These calculated values have been blurred a little, so none is exact

Formula & Symmetry & System & Theory & Binding energy (Fermi level at the host's own trapped hole's level, positive = bound) [eV] \\
\hline
monoclinic HfO2 & P21/c & Ta on Hf's site next to interstitial H & approximate HSE06 & 0 \\